Predictions of a model fitted to DFT for materials that may not exist (not first-principles results).

ML-DFT-HSE06 gives the (111) surface of C26H30N4S4 (P-1) (from the bulk band edges) an IP of 5.32 eV.

an ML model of a dielectric-dependent hybrid+SOC predicts that PbHf$_{0.75}$Ti$_{0.25}$O$_{3}$/KNbO$_{3}$, pseudomorphic on PbSn$_{0.5}$Ti$_{0.5}$O$_{3}$(001) (remark: this method failed a lab check) has a valence-band edge of PbHf$_{0.75}$Ti$_{0.25}$O$_{3}$ above that of KNbO$_{3}$ of 0.79 eV.

ML-r2SCAN+rVV10 predicts that Zn$_{0.53}$Sn$_{0.27}$Ga$_{0.2}$O$_{1.37}$ glass (remark: a learned potential made the glass) has a Young's modulus of elasticity of 110 GPa.

ML-r2SCAN+U gives Ti$_{3}$AlV$_{4}$O$_{16}$ (No. 12) an enthalpy of formation of -2.83 eV/atom.

ML-DFT-r2SCAN predicts that Sr3SnSeS3 (R3m) has a bulk modulus B$_{0}$ of 43.8 GPa.

ML-DFT-r2SCAN predicts that a (0001)-oriented surface of K$_{2}$Tl$_{6}$Se$_{9}$ (No. 162) has a workfunction of 4.39 eV.

ML-r2SCAN with HSE06's shift predicts that Ge$_{0.38}$Te$_{0.31}$Se$_{0.31}$ glass (remark: a learned potential made the glass; this method failed a lab check) has a predicted optical gap E$_{opt}$ from Tauc extrapolation of 0.74 eV.

ML-r2SCAN+rVV10 predicts that Sn$_{0.37}$Si$_{0.32}$Hf$_{0.31}$O$_{2}$ glass (remark: a learned potential made the glass) has a Young's modulus of elasticity of 103 GPa.

ML-DFT-r2SCAN predicts that amorphous Ta49N36H15 at 2.251 g/cm³ (remark: a learned potential made the glass) has a total dielectric constant (electronic + ionic) of 16.8.

ML-DFT-r2SCAN predicts that CaPt$_{4}$In$_{6}$ (No. 121) has an enthalpy of formation of -0.68 eV/atom.

ML-r2SCAN+rVV10 predicts that K$_{3}$Ce$_{3}$SrS$_{8}$ (No. 166) has a plasma energy ħω_p of 0.27 eV.

ML-DFT-r2SCAN gives SrAl$_{3}$Zn$_{15}$CdRh$_{19}$ (No. 65) a plasma energy ħω_p of 5.24 eV.

ML-HSE06+SOC predicts that CdTe/Cd$_{0.75}$Mg$_{0.25}$Te, pseudomorphic on CdTe(110) (remark: this method failed a lab check) has a valence-band edge of CdTe above that of Cd$_{0.75}$Mg$_{0.25}$Te of 0.16 eV.

ML-DFT-r2SCAN gives Zr$_{2}$PtAu (No. 11) a plasma energy ħω_p of 3.22 eV.

ML-r2SCAN and r2SCAN+rVV10 predicts that rhodium sesquisulfide (No. 148) has a high-frequency dielectric constant of 23.0.

ML-DFT-r2SCAN gives Y in an hcp Co matrix (T = 800 K) a GB segregation free energy of -1.35 eV.